Estimates, from a fitted model

For each compound: ML-estimated band gap [eV]; ML-estimated Debye characteristic temperature [K]; ML-estimated atomic volume [Å³ per atom]
Ce2V2Te2P2O17: 2.58, 350, 14.1
Gd3BiO7: 2.92, 380, 14.1
Zn0.31Hg0.69Se: 0.50, 170, 27
Pr2Lu2NiCO9: 3.53, 390, 12.3
CeC2SeF9: 4.24, 210, 15.8
Be0.2Cd0.8Te: 1.91, 180, 31
ZnIn2Te3O: 1.34, 180, 28
K8Ce2Br18O53: 3.23, 220, 16.6